Estimated by a model fitted to DFT

At the estimated HSE06 level, the Cl_Si-Hf_Si associate in silicon-I shows a complex binding energy (Cl_Si[3+] + Hf_Si[0] ⇌ (Cl_Si–Hf_Si)[3+], positive = bound) of 0.81 eV.